Estimated by a model fitted to DFT

Compound  Theory  Remark  Work of separation [J/m²]
beryllium telluride (110) (F-43m) covered by V3Ge (110) (Pm-3n)  surrogate r2SCAN+rVV10  this method failed a lab check: work of separation  2.42
barium iodide (100) (Pnma) covered by dihafnium silicide (101) (I4/mcm)  surrogate r2SCAN+rVV10  this method failed a lab check: work of separation  0.8
Ti2InN (0001) (P63/mmc) covered by zirconium dodecaboride (110) (Fm-3m)  surrogate r2SCAN+rVV10  -  5.49
protactinium nitride (100) (Fm-3m) covered by Ti6O (10-10) (P-31c)  surrogate r2SCAN+rVV10  -  3.88
barium nickelate (11-20) (P63/mmc) covered by rhenium (0001) (P63/mmc)  surrogate r2SCAN+rVV10  this method failed a lab check: work of separation  2.2
cadmium germanium arsenide (110) (I-42d) covered by chromium aluminum carbide (0001) (P63/mmc)  surrogate r2SCAN+rVV10  this method failed a lab check: work of separation  3.13
copper (110) (Fm-3m) covered by thorium mononitride (111) (Fm-3m)  surrogate r2SCAN+rVV10  -  2.99
Ta(110) on V2C(111) (ζ-Fe2N structure)  surrogate r2SCAN+rVV10  this method has passed no lab check, and failed one on pairs that react  4.5
CaZnF4 (001) (I41/a) covered by bismuth vanadate (010) (Pbcn)  surrogate r2SCAN+rVV10  -  1.09
cadmium sulfide (0001)A (P63mc) covered by FeNi3 (111) (Pm-3m)  surrogate r2SCAN+rVV10  this method failed a lab check: work of separation  1.89
NiSi3P4 (101) (I-42m) covered by TbMg (110) (Pm-3m)  surrogate r2SCAN+rVV10  this method failed a lab check: work of separation  2.6
potassium chloride (110) (Fm-3m) covered by yttrium disilicide (11-20) (P6/mmm)  surrogate r2SCAN+rVV10  this method failed a lab check: work of separation  0.32
Fd-3m Ge(100) on R-3c NaNO3(11-20)  surrogate r2SCAN+rVV10  -  0.64
Cu(001) on Zr-ended CaZrO3(010) (orthorhombic perovskite structure)  surrogate r2SCAN+rVV10  this method failed a lab check: a work of adhesion's change between two substrates  1.28
Fm-3m Cu(100) on P4/nmm BaZrN2(001)  surrogate r2SCAN+rVV10  this method failed a lab check: work of separation  1.01
KLaTe2 (10-14) (R-3m) covered by Ta2AlC (0001) (P63/mmc)  surrogate r2SCAN+rVV10  this method failed a lab check: work of separation  1.41